Surrogate-model predictions

Crystal, Symmetry, System, Theory, Remark, Result
BN, F-43m, single S atom replacing N paired with the Fe_i defect at nearest-neighbour distance, ML-HSE06, shallow levels aren't counted, depth of the +2/+1 level below the CBM 2.84 eV
monoclinic HfO2, P21/c, Fe_Hf-Ti_Hf complex, surrogate HSE06, shallow levels aren't counted, depth of the -1/-2 level below the CBM 2.38 eV
2H-MoS2, P63/mmc, In in place of one Mo atom paired with a vacancy on the S site, ML-estimated HSE06, shallow levels aren't counted, 0/-1 level below the conduction band minimum 1.37 eV
theta-Al2O3, -, nearest-neighbor pair of substitutional P on the Al sublattice and F on the O site, surrogate HSE06, shallow levels aren't counted, transition level below conduction band (-1/-3) 0.41 eV
cubic diamond (C), -, first-neighbour pair formed by substitutional Te on the C site and Bi at a site normally held by C, surrogate HSE06, shallow levels aren't counted, CBM-referenced depth of ε(+3/+1) 4.47 eV
α-quartz GeO2, P3121, C on the O sublattice with Al substituting for Ge as its nearest neighbour, estimated HSE06, shallow levels aren't counted, transition level below conduction band (-2/-3) 0.16 eV
zinc-blende ZnSe, -, substitutional nitrogen on the selenium sublattice paired with an oxygen interstitial, surrogate HSE06, shallow levels aren't counted, transition level below conduction band (+1/0) 2.4 eV
periclase (MgO), -, C on O's site next to a vacancy of Mg, ML-HSE06, shallow levels aren't counted, transition level below conduction band (+4/+3) 5.58 eV
β-Si3N4, -, nearest-neighbor pair of a Mg atom occupying a Si site and a Br atom occupying a N site, ML-HSE06, shallow levels aren't counted, 0/-2 level below the conduction band minimum 1.29 eV